cubic lanthanum stannate (100) covered by hexagonal aluminum nitride (112̄0); ML-r2SCAN+rVV10 (remark: this method failed a lab check); interfacial work of separation 1.99 J/m2
amorphous Hf₀.₅₅B₀.₄₅O₁.₇₇₅; ML-r2SCAN+rVV10 (remark: a learned potential made the glass); energy of formation -3.25 eV atom⁻¹
InGa₂N₃ (space group Cmc2₁); ML-DFT-r2SCAN; ε∞ (r2SCAN) 6.15
Cu₂GeSeTe₂(011) surface (space group Imm2); ML-DFT-r2SCAN; surface energy per unit area 0.33 J/m2